Machine-learning estimates, not calculations

Within surrogate r²SCAN+rVV10, Fm-3m Co2MnGa(110) on P-43m Cu3NbSe4(110) (remark: this method failed a lab check: work of separation) is found to have a work of separation of 1.5 J/m². Within surrogate r²SCAN+rVV10, Yb (100) grown on TiGa$_3$ (112) is found to have a work of separation of 2.14 J/m². Within surrogate r²SCAN+rVV10, Rh (001)/rock salt-structured VC (110) (remark: this method has passed no lab check, and failed one on pairs that react) is found to have a work of separation of 5.25 J/m². Bi$_3$Se$_4$ (0001) grown on TiRu (111) was studied in surrogate r²SCAN+rVV10, where its work of separation equals 2.45 J/m². Within surrogate r²SCAN+rVV10, BaGeF$_6$ (10$\bar{1}$0) grown on AgYTe$_2$ (001) is found to have a work of separation of 0.62 J/m². Within surrogate r²SCAN+rVV10, Ta$_2$Si (101) grown on WC (11$\bar{2}$0) is found to have a work of separation of 4.56 J/m². Ni$_5$Ge$_3$ (110) grown on BaAu$_2$O$_4$ (100) was studied in surrogate r²SCAN+rVV10 (remark: this method failed a lab check: work of separation), where its work of separation equals 2.77 J/m². Within surrogate r²SCAN+rVV10, TiN (001)/MnP-structured NiGe (011) (remark: this method has passed no lab check, and failed one on pairs that react) is found to have a work of separation of 1.47 J/m².